Predictions of a model fitted to DFT for possibly hypothetical materials (not first-principles results):

[ML-DFT-HSE06] Ba2HfF8 (space group Cm): electronic permittivity = 2.34
[ML-r2SCAN+U and HSE06] Ga2BeTe2 (space group #141): electronic permittivity = 10.5
[ML-DFT-r2SCAN] In3AlSb4 (space group P-43m): electronic permittivity = 13.3
[ML-DFT-HSE06] Ga2Si2O7 (space group #2): electronic permittivity = 3.03
[ML-DFT-HSE06] argyrodite-type Ag8SiS6 (space group #33): electronic permittivity = 6.93
[ML-DFT-HSE06] NaGeAuI4O14 (space group P3): electronic permittivity = 3.91
[ML-r2SCAN and r2SCAN+rVV10] CuSrPS4 (space group #82): electronic permittivity = 5.23
[ML-r2SCAN and r2SCAN+rVV10] RbYCdSe3 (space group Cmcm): electronic permittivity = 5.14
[ML-DFT-HSE06] Zn4MgCa3Te3SO4 (space group #2): electronic permittivity = 5.37
[ML-DFT-HSE06] BiGaKSe3 (space group #156): electronic permittivity = 7.40
[ML-DFT-HSE06] Bi(C4H4Li8)(SCLi)2·2H2O (space group #2): electronic permittivity = 3.40
[ML-DFT-HSE06] PSeF (space group #11): electronic permittivity = 4.58
[ML-DFT-HSE06] Lu2Mn2O7 (space group #227): electronic permittivity = 6.05
[ML-DFT-HSE06] BaCuSbSe3 (space group P21/m): electronic permittivity = 8.9
[ML-DFT-HSE06] BiMnPuCaRa2O10 (space group #12): electronic permittivity = 4.97
[ML-DFT-r2SCAN] MgSe (space group #216): electronic permittivity by r2SCAN = 4.20
[ML-DFT-HSE06] ZnSeO3 (space group #14): electronic permittivity = 3.19
[ML-r2SCANh] Li4Er3Zn9P15 (space group P3): electronic permittivity = 10.3
[ML-DFT-r2SCAN] CaLu2O7B2 (space group #147): electronic permittivity by r2SCAN = 3.26
[ML-DFT-r2SCAN] UScBa2S6 (space group #14): electronic permittivity by r2SCAN = 6.58
[ML-DFT-HSE06] YNb3(VO4)6 (space group R3): electronic permittivity = 4.03
[ML-DFT-HSE06] CoNpPO3F6 (space group #2): electronic permittivity = 2.45
[ML-r2SCAN+U and HSE06] TaMnMg2O6 (space group #1): electronic permittivity = 4.29
[ML-DFT-r2SCAN] Cd2SeS (space group #115): electronic permittivity by r2SCAN = 6.03
[ML-DFT-HSE06] OsW23N48 (space group C222): electronic permittivity = 7.61
[ML-DFT-r2SCAN] InBaAsO (space group #139): electronic permittivity = 7.94
[ML-DFT-r2SCAN] NpAg3Se4 (space group #215): electronic permittivity by r2SCAN = 7.36
[ML-DFT-HSE06] Cu14BaO8 (space group #22): electronic permittivity = 5.44
[ML-DFT-HSE06] PdGdKO3 (space group #12): electronic permittivity = 4.38
[ML-DFT-HSE06] PdMnF5 (space group #15): electronic permittivity = 3.31
[ML-r2SCAN+U and HSE06] CoZr2O2(PO4)2 (space group P21/c): electronic permittivity = 3.27
[ML-DFT-r2SCAN] HgCa2N2 (space group #4): electronic permittivity by r2SCAN = 6.53